Cd2Pb3O8 (P6_3mc), at T = 300 K by ML-r²SCAN -> isotopically pure lattice thermal conductivity 3 W/(m K)
ScPd2Ga/InGaAs2(001) interface by ML-r²SCAN -> interface energy 0.4 J/m²
amorphous As–Sb–Te–Se (53 at.% As, 21 at.% Sb, 14 at.% Te and 12 at.% Se) by an ML model of a learned potential -> density 5.3 g/cm³
4H-SiC–Ti0.9P0.1O2.05 interface by ML-r2SCAN with hybrid band edges (remark: a learned potential made the glass; this method failed a lab check) -> electron barrier -0.2 eV
V35HgS5 (R-3m) by ML-HSE06 -> predicted band gap 0.0 eV
Zn2V2O7 (C2/m) by ML-r²SCAN -> predicted band gap 2.4 eV
Bi4Ru3O12 (110) (I-43d) by ML-r²SCAN -> surface energy 0.7 J/m2
NiAl(110) deposited on MoO3(100) by ML-r2SCAN+rVV10 with HSE06 band edges -> electron barrier 0.3 eV